Ti3Ag11 in P-3
functional: ML-r²SCAN
reflectance at 633 nm: 59 %